# Neural-network predictions for real and hypothetical materials (not calculations)

ML-r2SCAN run on amorphous Sb59Mg41 oxide (remark: a learned potential made the glass) finished: formation energy per atom = -2.2 eV per atom
ML-r2SCAN+D3 run on amorphous As32S42Se26 (remark: a learned potential made the glass) finished: formation energy per atom = 0.0 eV per atom
ML-r2SCAN run on amorphous Si61Al28Ta11 oxide (remark: a learned potential made the glass) finished: formation energy per atom = -2.9 eV per atom
ML-r2SCAN run on amorphous La₀.₅₃Si₀.₃₃Al₀.₁₄O₁.₆₆₅ (remark: a learned potential made the glass) finished: formation energy per atom = -3.4 eV per atom
ML-r2SCAN run on amorphous Al₀.₅₈Mg₀.₄₂O₁.₂₉ (remark: a learned potential made the glass) finished: formation energy per atom = -3.0 eV per atom
ML-r2SCAN run on amorphous Pd53Al47 oxide (remark: a learned potential made the glass) finished: formation energy per atom = -2.2 eV per atom
ML-r2SCAN+D3 run on amorphous Ga8As6Te81Se5 (remark: a learned potential made the glass) finished: formation energy per atom = 0.0 eV per atom
ML-r2SCAN+D3 run on amorphous As₃₂Sb₈Se₅₆Te₄ (remark: a learned potential made the glass) finished: formation energy per atom = 0.0 eV per atom
ML-r2SCAN run on amorphous Si73Mg18Sr9 oxynitride with 33% N (remark: a learned potential made the glass) finished: formation energy per atom = -2.3 eV per atom
ML-r2SCAN run on amorphous La54Si25Al21 oxide (remark: a learned potential made the glass) finished: formation energy per atom = -3.4 eV per atom
ML-r2SCAN+D3 run on amorphous As₄₆Sb₃Se₃₆Te₁₅ (remark: a learned potential made the glass) finished: formation energy per atom = 0.0 eV per atom
ML-r2SCAN+D3 run on amorphous Ge51Ga7Se25Te17 (remark: a learned potential made the glass) finished: formation energy per atom = -0.1 eV per atom